Machine-learning estimates, not calculations

Calculations on Fm-3m CoSi2(111) on P-3m1 HfTe2(0001) with ML-estimated r2SCAN+rVV10 yield a work of separation (WoS) of 0.51 J m⁻². Calculations on P6/mmm ThNi2(10-10) on Pm-3m NbRh3(111) with ML-estimated r2SCAN+rVV10 yield a work of separation (WoS) of 4.13 J m⁻². Calculations on the Pm-3m LaPb3(111)/P4/nmm InBi(001) interface with ML-estimated r2SCAN+rVV10 yield a work of separation (WoS) of 0.69 J m⁻². Calculations on Pbam Ru5Si3(010) on Fm-3m Li2Te(111) with ML-estimated r2SCAN+rVV10 (remark: this method failed a lab check: work of separation) yield a work of separation (WoS) of 1.27 J m⁻². Calculations on the F-43m BeSe(111)A/Fm-3m Rb2Te(111) interface with ML-estimated r2SCAN+rVV10 yield a work of separation (WoS) of 0.42 J m⁻². Calculations on the P6_3mc CdS(10-10)/I4/mmm Ba2SnO4(001) interface with ML-estimated r2SCAN+rVV10 yield a work of separation (WoS) of 0.67 J m⁻². With ML-estimated r2SCAN+rVV10, we obtain for the Fm-3m Th(100)/C2/m Y2Si2O7(110) interface (remark: this method failed a lab check: work of separation) a work of separation (WoS) of 1.12 J m⁻². Calculations on P42/mcm AgTaF6(001) on P21 HfZrO4(001) [ferroelectric hafnia (100)] with ML-estimated r2SCAN+rVV10 yield a work of separation (WoS) of 0.98 J m⁻². With ML-estimated r2SCAN+rVV10, we obtain for the P4/mmm Ba2Nb5O9(001)/Pnma Ru4Si3(001) interface a work of separation (WoS) of 1.64 J m⁻². With ML-estimated r2SCAN+rVV10, we obtain for the P4/mmm MnIr(110)/Fm-3m ScB12(100) interface a work of separation (WoS) of 4.69 J m⁻². With ML-estimated r2SCAN+rVV10, we obtain for Mg(0001) on top of CeO2(111) (fluorite structure) (remark: this method failed a lab check: a work of adhesion's change between two substrates) an interfacial cleavage energy of 1.69 J m⁻². Calculations on the P2_13 CoSi(100)/P6_3/mmc VP(10-10) interface with ML-estimated r2SCAN+rVV10 yield a work of separation (WoS) of 2.82 J m⁻². With ML-estimated r2SCAN+rVV10, we obtain for the I4/mmm In(110)/P4_32_12 SiO2(001) interface (remark: this method failed a lab check: work of separation) a work of separation (WoS) of 1.66 J m⁻². With ML-estimated r2SCAN+rVV10, we obtain for Pt(001) on top of Si-terminated Mo3Si(110) (A15 structure) (remark: this method has passed no lab check, and failed one on pairs that react) an interfacial cleavage energy of 4.73 J m⁻². With ML-estimated r2SCAN+rVV10, we obtain for the Pnnm CaCl2(010)/R-3m NaRhO2(10-14) interface a work of separation (WoS) of 0.79 J m⁻². Calculations on the Pm-3m LuMg(110)/Pm-3m TiRu(111) interface with ML-estimated r2SCAN+rVV10 yield a work of separation (WoS) of 3.81 J m⁻².